Estimates for ideal, clean interfaces

{"compound": "P-3m1 Ba5Nb4O15(0001) on Fm-3m Na2Te(111)", "method": "ML-estimated r2SCAN+rVV10", "interfacial work of separation [J m⁻²]": 0.7}